Rough figures, taken from calculations and perturbed at random

Crystal & Case & Method & Hopping barrier for long-range diffusion (along [0 0 1]) [eV] \\
\hline
polar orthorhombic HfO2 & B interstitial, q = +3 & approximate HSE06 & 0.8 \\